| crystal | symmetry | method | electronic contribution to the dielectric constant |
|---|---|---|---|
| Al2O5Si | #5 | ML-HSE | 2.5 |